Estimates, from a fitted model

# ML-estimated band gap [electron-volts]; ML-estimated bulk modulus [gigapascals]; ML-estimated static dielectric constant; ML-estimated formation enthalpy [eV/atom]; ML-estimated shear modulus [GPa]
Sr<sub>2</sub>Ni<sub>0.74</sub>Zn<sub>0.26</sub>TeO<sub>6</sub> | 3.9 141 14.1 -2.3 52
TeF | 1.9 22.4 14.5 -1.2 12.1
Co1.8Zn1.2Ge2S2 | 0.62 102 23.4 -0.47 55
Be0.15Mg0.85O | 7.7 165 9.9 -3.1 125
La<sub>3</sub>CuAlSe<sub>7</sub> | 2.0 56 14.9 -1.7 27.8
Mo<sub>0.28</sub>W<sub>0.72</sub>S<sub>2</sub> | 2.1 56 11.5 -0.9 42.2
CsTi<sub>0.8</sub>W<sub>1.2</sub>O<sub>6</sub> | 3.2 78 24.3 -2.6 44.8
HgZn2Se3 | 1.2 60 12.7 -0.63 22.8
Al7O12 | 8.8 254 9.6 -3.4 161
Li<sub>8</sub>GeS<sub>6</sub> | 3.4 38.9 8.2 -1.3 23.1
SnH<sub>5</sub>CI<sub>2.72</sub>Br<sub>0.28</sub>N<sub>2</sub> | 1.6 9.9 7.2 -0.30 5.4
Cs<sub>2</sub>O<sub>11</sub>TcTe<sub>4</sub> | 2.5 31.1 16.5 -1.4 16.0
InBi<sub>2</sub>S<sub>3.25</sub>Se<sub>0.75</sub>F | 1.3 49.4 70 -0.80 24.1
BiIr₀.₇₅Mo₀.₂₅O₄ | 0.9 111 35.5 -1.2 46.3
Ga0.95B0.05N | 3.4 208 10.2 -0.73 121
Br6Na2Te | 2.3 15.5 9.6 -1.0 6.7